Approximate values: calculated results with some random noise added.

If approximate HSE is used for the (F_O–v_O) defect complex in wurtzite ZnO, the resulting complex binding energy for neutral pair from neutral constituents (energy released on pairing) is about -0.09 eV.
The complex binding energy for EF at midgap (energy released on pairing) obtained with approximate HSE for the (Ba_Hf–W_Hf) defect complex in monoclinic HfO₂ is about 1.66 eV.
For a system consisting of Ta3W on amorphous ZrO2 (remark: a learned potential made the glass), the approximate r²SCAN W_sep (unrelaxed) is 4.01 J m⁻².
Checked the approximate HSE energy barrier for migration along [0 0 1] for germanium interstitial migration in ZrSiO₄ (I4₁/amd, #141, zircon-type, net charge 0) and got about 0.27 eV.
For La migration by the vacancy mechanism in Al2O3 (C2/m, θ-phase, on Al's site, paired with a vacancy of Al, charge -3) (remark: The r2SCAN search in the smaller supercell gave a path whose top lies 0.3 eV above this path's highest saddle in that same cell), the upper-bound estimate of the three-dimensional migration energy barrier expected from approximate r²SCAN is about 3.9 eV.
